Predictions of a model fitted to DFT (not simulated directly).

compound & functional & remark & formation energy [eV/atom] \\
\hline
amorphous Ga$_{0.22}$As$_{0.09}$Te$_{0.69}$ & ML-r2SCAN+D3 & a learned potential made the glass & -0.09 \\
amorphous Si$_{0.68}$Ti$_{0.26}$Ta$_{0.06}$O$_{2.03}$ & ML-r2SCAN & a learned potential made the glass & -2.95 \\
amorphous Si51La32Al17 oxynitride with 40% N & ML-r2SCAN & a learned potential made the glass & -2.45 \\
amorphous Si$_{0.69}$Sc$_{0.31}$O$_{1.84}$ & ML-r2SCAN & a learned potential made the glass & -3.12 \\
amorphous Ge$_{0.37}$Si$_{0.2}$Se$_{0.18}$S$_{0.25}$ & ML-r2SCAN+D3 & a learned potential made the glass & -0.16 \\
amorphous Si$_{0.89}$Sr$_{0.11}$O$_{1.89}$ & ML-r2SCAN & a learned potential made the glass & -2.96 \\
amorphous Si67Y33 oxide & ML-r2SCAN & a learned potential made the glass & -3.20 \\
amorphous Si$_{0.17}$As$_{0.2}$Se$_{0.63}$ & ML-r2SCAN+D3 & a learned potential made the glass & -0.22 \\
amorphous Ga$_{0.12}$Ge$_{0.33}$Si$_{0.14}$Se$_{0.41}$ & ML-r2SCAN+D3 & a learned potential made the glass & -0.17 \\
amorphous yttrium silicon scandium oxynitride (Si/(Y+Si+Sc) = 0.33, Sc/(Y+Si+Sc) = 0.11, N/(N+O) = 0.15) & ML-r2SCAN & a learned potential made the glass & -3.19 \\
amorphous As28Te72 & ML-r2SCAN+D3 & a learned potential made the glass & 0.12 \\
amorphous Sb$_{0.1}$Te$_{0.07}$Se$_{0.83}$ & ML-r2SCAN+D3 & a learned potential made the glass & 0.05 \\
amorphous Mg$_{0.49}$Si$_{0.45}$Al$_{0.06}$O$_{1.48}$ & ML-r2SCAN & a learned potential made the glass & -2.94 \\
amorphous Y53Si42Sc5 oxynitride with 26% N & ML-r2SCAN & a learned potential made the glass & -2.91 \\
amorphous Si71Sr12Ta12Y5 oxynitride with 23% N & ML-r2SCAN & a learned potential made the glass & -2.52 \\
amorphous As81Ta19 oxide & ML-r2SCAN & a learned potential made the glass & -2.05 \\